At the ML-r2SCAN meta-GGA level, trigonal Zr5Y2O13 (space group P31m) (evaluated at temperature T = 300 K) shows a constant-volume heat capacity of 2.61 MJ/(m³ K). According to ML-r2SCAN+rVV10, monoclinic SnSc2Te4 (space group C2/m) (evaluated at temperature T = 300 K) has a constant-volume heat capacity of 1.27 MJ/(m³ K). At the ML-r2SCAN meta-GGA level, S3Sb9B36C (space group R3m) (at 300 K) shows a constant-volume heat capacity of 1.93 MJ/(m³ K). At the ML-r2SCAN+rVV10 level, monoclinic Sc2GeSe4 (space group C2/m) (evaluated at temperature T = 300 K) shows a constant-volume heat capacity of 1.64 MJ/(m³ K). At the ML-r2SCAN+rVV10 level, hexagonal WOS (space group P-6m2) (evaluated at temperature T = 300 K) shows a constant-volume heat capacity of 2.24 MJ/(m³ K). At the ML-r2SCAN+rVV10 level, Li10TmTlAg2Se8 (space group P-1) (at 300 K) shows a constant-volume heat capacity of 1.92 MJ/(m³ K). According to ML-r2SCAN meta-GGA, Cs2CdTiO4 (space group P21/m) (at 300 K) has a constant-volume heat capacity of 1.68 MJ/(m³ K). At the ML-r2SCAN meta-GGA level, monoclinic K2As3H2N3O4 (space group Pm) (evaluated at temperature T = 300 K) shows a constant-volume heat capacity of 1.84 MJ/(m³ K). According to ML-r2SCAN meta-GGA, monoclinic PrSbSe4 (space group P2_1/c) (evaluated at temperature T = 300 K) has a constant-volume heat capacity of 1.44 MJ/(m³ K). At the ML-r2SCAN meta-GGA level, YTl2SbO6 (space group R3) (at 300 K) shows a constant-volume heat capacity of 2.26 MJ/(m³ K). At the ML-r2SCAN meta-GGA level, BaSbO2Cl (space group Cmcm) (at 300 K) shows a constant-volume heat capacity of 1.70 MJ/(m³ K). At the ML-r2SCAN+rVV10 level, orthorhombic ZnSiSbP (space group I2_12_12_1) (evaluated at temperature T = 300 K) shows a constant-volume heat capacity of 1.62 MJ/(m³ K). According to ML-r2SCAN meta-GGA, orthorhombic Al3BiBaO7 (space group Cmm2) (evaluated at temperature T = 300 K) has a constant-volume heat capacity of 2.09 MJ/(m³ K). At the ML-r2SCAN meta-GGA level, monoclinic Al2Ga2BeO7 (space group P2_1) (evaluated at temperature T = 300 K) shows a constant-volume heat capacity of 2.82 MJ/(m³ K). According to ML-r2SCAN+U, monoclinic Ti3HfLu4O14 (space group Cc) (evaluated at temperature T = 300 K) has a constant-volume heat capacity of 2.75 MJ/(m³ K). According to ML-r2SCAN meta-GGA, tetragonal YbTl2P4O12 (space group I-4) (evaluated at temperature T = 300 K) has a constant-volume heat capacity of 1.86 MJ/(m³ K). At the ML-r2SCAN meta-GGA level, Cd2Te3O8 (space group C2/m) (at 300 K) shows a constant-volume heat capacity of 2.11 MJ/(m³ K). According to ML-r2SCAN+rVV10, orthorhombic GaInSr2Se5 (space group Cmc2_1) (evaluated at temperature T = 300 K) has a constant-volume heat capacity of 1.53 MJ/(m³ K). According to ML-r2SCAN+rVV10, orthorhombic SnGaON (space group Pca2_1) (evaluated at temperature T = 300 K) has a constant-volume heat capacity of 2.02 MJ/(m³ K). According to ML-r2SCAN meta-GGA, monoclinic SrNiS2O6 (space group C2/c) (evaluated at temperature T = 300 K) has a constant-volume heat capacity of 2.14 MJ/(m³ K). According to ML-r2SCAN+U, monoclinic CrTlSi2O6 (space group C2/m) (evaluated at temperature T = 300 K) has a constant-volume heat capacity of 2.06 MJ/(m³ K). At the ML-r2SCAN meta-GGA level, CuNbS2 (space group P63/mmc) (at 300 K) shows a constant-volume heat capacity of 2.04 MJ/(m³ K). According to ML-r2SCAN+rVV10, tetragonal CdHgBa2S4 (space group I-42m) (evaluated at temperature T = 300 K) has a constant-volume heat capacity of 1.45 MJ/(m³ K). At the ML-r2SCAN meta-GGA level, rhombohedral Sr7ZrY6O18 (space group R-3) (evaluated at temperature T = 300 K) shows a constant-volume heat capacity of 2.19 MJ/(m³ K). According to ML-r2SCAN meta-GGA, trigonal Cd2CaCs3F9 (space group P-3m1) (evaluated at temperature T = 300 K) has a constant-volume heat capacity of 2.10 MJ/(m³ K). At the ML-r2SCAN meta-GGA level, orthorhombic Ba5Ge2As4O7 (space group Pnma) (evaluated at temperature T = 300 K) shows a constant-volume heat capacity of 1.67 MJ/(m³ K). At the ML-r2SCAN meta-GGA level, orthorhombic GaZn3N3 (space group Pca2_1) (evaluated at temperature T = 300 K) shows a constant-volume heat capacity of 2.85 MJ/(m³ K). At the ML-r2SCAN meta-GGA level, Sr2CrF6 (space group P42/mmc) (at 300 K) shows a constant-volume heat capacity of 2.39 MJ/(m³ K). At the ML-r2SCAN meta-GGA level, Sr8B5As10I (space group Imma) (at 300 K) shows a constant-volume heat capacity of 1.34 MJ/(m³ K). At the ML-r2SCAN meta-GGA level, hexagonal CdMg2Se3 (space group P6_3/mcm) (evaluated at temperature T = 300 K) shows a constant-volume heat capacity of 1.78 MJ/(m³ K). At the ML-r2SCAN+U level, monoclinic NpSr2K3O6 (space group C2/m) (evaluated at temperature T = 300 K) shows a constant-volume heat capacity of 2.09 MJ/(m³ K). According to ML-r2SCAN meta-GGA, rhombohedral Hf7Ca2O16 (space group R-3) (evaluated at temperature T = 300 K) has a constant-volume heat capacity of 2.65 MJ/(m³ K).